ML-r²SCAN+rVV10 predicts that yttrium disilicide (11-20) (P6/mmm) on CaIn2P2 (10-10) (P6_3/mmc) (remark: this method failed a lab check) has a work of separation (WoS) of 0.7 J/m².
ML-r²SCAN+U+rVV10 gives trigonal cesium scandium vanadium bromide CsScVBr6 in #149 a CBM effective mass of 14 m_0.
ML-r²SCAN+U predicts that paired Mn-on-Y and Y-on-Mn antisites in orthorhombic Sr2Y2Mn4W12O5 in #44 (charge: 0) has an energy cost of swapping two nearby atoms of 3.1 eV.
ML-DFT (r2SCAN) gives the a-HfO2–Ti3Tl interface (remark: a learned potential made the glass; this method failed a lab check) an effective work function of 3.6 eV.
ML-hybrid DFT (HSE06) predicts that monoclinic C10H10Br4NbN2 in #15 has a predicted bandgap energy of 2.1 eV.
ML-HSE06 with spin-orbit coupling where it matters, over all directions gives monoclinic rubidium yttrium indium oxide Rb3Y2InO6 in #12 a CBM effective mass of 0.4 m_0.
ML-DFT (r2SCAN) predicts that a neutral O vacancy in BaMg2(PO4)2 in R-3 (O-rich) has an E_f of 5.1 eV.
ML-DFT (r2SCAN) gives the (221) surface of Lu2Ni9Al in Cmmm an E_surf of 2.1 J/m².